Machine-learning estimates for known or invented materials (not first-principles results)

Crystal	Space group	Case	Functional	Surface energy γ [J/m2]
BaRh2Sn2	I4/mmm	(103) surface	ML-r2SCAN	0.8